# A fitted model's guesses for known or invented materials

When amorphous Al67Ti27Ta4Y2 oxide is calculated with ML-r²SCAN+rVV10 (remark: a learned potential made the glass), the mass density is 3.8 g/cm3.

When Ba5Ru2O9(O2) (space group C2/c) is calculated with ML-DFT-r2SCAN (remark: without LO-TO splitting), the ω_max(Γ) is 758 cm^-1.

We ran ML-r²SCAN+D4 on the (100) surface plane of F8 Sb3 (space group P21/c) and found that its E_vac − E_VBM is 7.5 eV.

When the (101) surface plane of ordered SrTe0.25S0.75 (space group C2/m) (from the bulk band edges) is calculated with ML-DFT-HSE06, the E_vac − E_VBM is 4.7 eV.